Surrogate-model predictions

* Pm-3m ThRh3(100) on Fm-3m ScSe(100): ML-r2SCAN+rVV10 work of interfacial separation 3.02 J m⁻²
* As (0001)/Pt₃Si (111̄): ML-r2SCAN+rVV10 work of interfacial separation 1.48 J m⁻²
* P42/mnm MoO2(101) on P6222 NbGe2(0001): ML-r2SCAN+rVV10 work of interfacial separation 2.19 J m⁻²
* Zr₂Si (001)/tetragonal MoO₂ (001): ML-r2SCAN+rVV10 work of interfacial separation 4.35 J m⁻²
* Ru₂Si (010)/Ba₃SnO (110): ML-r2SCAN+rVV10 work of interfacial separation 1.38 J m⁻²
* Mn₅Ge₃ (101̄0)/CaZnF₄ (112): ML-r2SCAN+rVV10 (remark: this method failed a lab check: work of separation) work of interfacial separation 0.88 J m⁻²
* I-42d CuGaS2(101) on P-3m1 ZrS2(0001): ML-r2SCAN+rVV10 work of interfacial separation 0.33 J m⁻²
* Ta₃B₂ (110)/Ag (100): ML-r2SCAN+rVV10 work of interfacial separation 3.05 J m⁻²
* Cr(110) on KCl(001) (rock salt structure): ML-r2SCAN+rVV10 (remark: this method failed a lab check: a work of adhesion's change between two substrates) work of separation (WoS) 0.5 J m⁻²
* P4/mmm TiAlN2(001) [rock salt (100)] on Imm2 Cu2GeTe3(010): ML-r2SCAN+rVV10 work of interfacial separation 1.11 J m⁻²
* CrB (010)/orthorhombic BaTiO₃ (010): ML-r2SCAN+rVV10 (remark: this method failed a lab check: work of separation) work of interfacial separation 1.57 J m⁻²
* Pm-3m ZrRu(100) on P63/mmc Nd(0001): ML-r2SCAN+rVV10 work of interfacial separation 3.68 J m⁻²
* PdHg (111)/hexagonal C (0001): ML-r2SCAN+rVV10 work of interfacial separation 0.55 J m⁻²
* NbPd₃ (101)/SrPd₅ (101̄0): ML-r2SCAN+rVV10 work of interfacial separation 4.95 J m⁻²
* LuIr₂ (110)/GdGaO₃ (100): ML-r2SCAN+rVV10 (remark: this method failed a lab check: work of separation) work of interfacial separation 2.66 J m⁻²
* Co₃O₄ (110)/YPtSb (110): ML-r2SCAN+rVV10 work of interfacial separation 2.56 J m⁻²